According to ML-r²SCANh, orthorhombic tellurium(VI) oxide (TeO3) (space group Pmmm) has a static dielectric constant κ of 10.5. At the ML-r²SCAN0 level, monoclinic BaTaF7 (space group P2_1/m) shows a static dielectric constant κ of 8.7. At the ML-r²SCAN and r²SCAN+rVV10 level, trigonal Mn4CdSe5 (space group P3m1) shows a static dielectric constant κ of 8.4. According to ML-r²SCAN+U and HSE06, rhombohedral FeIn(GaO3)2 (space group R-3) has a static dielectric constant κ of 14.9. At the ML-r²SCAN and HSE06 level, Sr2Fe2OPo2F2 (space group I4/mmm) shows a static dielectric constant κ of 18.3. At the ML-DFT (r2SCAN) level, triclinic K7BaNa7Mg7O18 (space group P1) shows a static dielectric constant κ of 10.3. At the ML-PBEsol+U level, hexagonal CoFe2Sc2O7 (space group P6_3mc) shows a static dielectric constant κ of 20.6. According to ML-r²SCAN+U, with HSE06's ε∞, tetragonal CaV2O4 (space group I4_1/a) has a static dielectric constant κ of 11.9. At the ML-r²SCAN+U and HSE06 level, monoclinic LaZnO4 (space group P2_1/c) shows a static dielectric constant κ of 13.6. At the ML-r²SCAN and r²SCAN+rVV10 level, Pb2YInS5 (space group Cmc21) shows a static dielectric constant κ of 37.3. According to ML-r²SCAN and HSE06, CaCoSnO4 (space group Imma) has a static dielectric constant κ of 9.4. At the ML-DFT (r2SCAN) level, LuAuOS (space group Cmme) shows a static dielectric constant κ of 16.6. At the ML-DFT (r2SCAN) level, hexagonal titanium disulphide (TiS2) (space group P-6m2) shows a static dielectric constant κ of 50.0. At the ML-r²SCAN+U and HSE06 level, orthorhombic nickel(II) dichromate (NiCr2O7) (space group Pnnm) shows a static dielectric constant κ of 6.41. At the ML-PBE0 level, triclinic CaBeAsF (space group P-1) shows a static dielectric constant κ of 12.1. At the ML-r²SCAN and r²SCAN+rVV10 level, monoclinic Ag2HfI2Cl4 (space group P2/c) shows a static dielectric constant κ of 7.7.